Surrogate-model predictions

| crystal | functional | remark | result |
|---|---|---|---|
| Fm-3m ScS(100) on P2/c YTaO4(001) | surrogate r2SCAN+rVV10 | this method failed a lab check: work of separation | separation work 1.63 J/m^2 |
| MgB2(10-11) deposited on IrO2(110) | surrogate r2SCAN+rVV10 | - | separation work 3.5 J/m^2 |
| Pt(110) deposited on WS2(0001) | surrogate r2SCAN+rVV10 | this method failed a lab check: work of separation | separation work 1.61 J/m^2 |
| Fm-3m Au(111) on Cmcm LaRh(111) | surrogate r2SCAN+rVV10 | - | separation work 2.38 J/m^2 |
| P6/mmm ZrB2(11-20) on Fm-3m Rh(111) | surrogate r2SCAN+rVV10 | - | separation work 5.1 J/m^2 |
| P4/mmm MnPt(101) on Pmn21 Te2SO7(010) | surrogate r2SCAN+rVV10 | this method failed a lab check: work of separation | separation work 0.61 J/m^2 |
| C2/c Y2MoO6(010) on Fm-3m KF(100) | surrogate r2SCAN+rVV10 | - | separation work 0.69 J/m^2 |
| Ru2B3(10-12) deposited on TaRu(110) | surrogate r2SCAN+rVV10 | - | separation work 4.93 J/m^2 |
| Cr3C(010) deposited on Ag(111) | surrogate r2SCAN+rVV10 | - | separation work 3.38 J/m^2 |
| R-3c NdAlO3(10-14) on C2/m BaBiO3(111) | surrogate r2SCAN+rVV10 | - | separation work 2.04 J/m^2 |
| Na(110) deposited on B6As(10-11) | surrogate r2SCAN+rVV10 | this method failed a lab check: work of separation | separation work 1.75 J/m^2 |
| Al(111) on VSi-ended V3Si(001) (A15 structure) | surrogate r2SCAN+rVV10 | this method has passed no lab check, and failed one on pairs that react | ideal work of separation (W_sep) 3.25 J/m^2 |
| P4/mmm Sr2Nb5O9(001) on F-43m ZnSe(110) | surrogate r2SCAN+rVV10 | this method failed a lab check: work of separation | separation work 0.78 J/m^2 |
| W2B(001) deposited on YIr2(110) | surrogate r2SCAN+rVV10 | - | separation work 5.4 J/m^2 |
| P2/c MgWO4(010) on Ibam Na3AgO2(011) | surrogate r2SCAN+rVV10 | - | separation work 0.72 J/m^2 |
| Ti5Te4(110) deposited on PdCu3(100) | surrogate r2SCAN+rVV10 | - | separation work 1.75 J/m^2 |
| Fm-3m VH2(111) on P63/mmc BN(0001) | surrogate r2SCAN+rVV10 | this method failed a lab check: work of separation | separation work 0.36 J/m^2 |
| CdF2(110) deposited on Sb2Se3(101) | surrogate r2SCAN+rVV10 | - | separation work 0.63 J/m^2 |
| NbSe2(0001) deposited on Sr2In2O5(100) | surrogate r2SCAN+rVV10 | this method failed a lab check: work of separation | separation work 0.79 J/m^2 |
| ScPt(111) deposited on TiSi2(021) (Cmcm) | surrogate r2SCAN+rVV10 | - | separation work 3.07 J/m^2 |
| NbP(101) deposited on SrCO3(001) | surrogate r2SCAN+rVV10 | this method failed a lab check: work of separation | separation work 0.81 J/m^2 |
| BaPd(010) deposited on SnO2(100) | surrogate r2SCAN+rVV10 | this method failed a lab check: work of separation | separation work 1.36 J/m^2 |
| BaH2(001) deposited on Pb3O4(110) | surrogate r2SCAN+rVV10 | - | separation work 0.71 J/m^2 |
| Pt(111) deposited on PdCu3(110) | surrogate r2SCAN+rVV10 | - | separation work 3.63 J/m^2 |
| BaPd(111) deposited on In4Se3(100) | surrogate r2SCAN+rVV10 | this method failed a lab check: work of separation | separation work 1.47 J/m^2 |
| CuAl(001) deposited on AgAlS2(101) | surrogate r2SCAN+rVV10 | this method failed a lab check: work of separation | separation work 1.4 J/m^2 |
| ZnF2(100) deposited on InPS4(100) | surrogate r2SCAN+rVV10 | - | separation work 0.53 J/m^2 |
| ScSe(100) deposited on VTc(100) | surrogate r2SCAN+rVV10 | - | separation work 2.47 J/m^2 |
| Mn2Au(103) deposited on Nd2O3(0001) | surrogate r2SCAN+rVV10 | this method failed a lab check: work of separation | separation work 1.32 J/m^2 |
| Au(100) deposited on Bi4Se3(0001) | surrogate r2SCAN+rVV10 | - | separation work 1.12 J/m^2 |
| Ti3Al(0001) deposited on AlAs(110) | surrogate r2SCAN+rVV10 | this method failed a lab check: work of separation | separation work 2.27 J/m^2 |
| TiAl3(001) deposited on As2Te3(001) | surrogate r2SCAN+rVV10 | this method failed a lab check: work of separation | separation work 2.19 J/m^2 |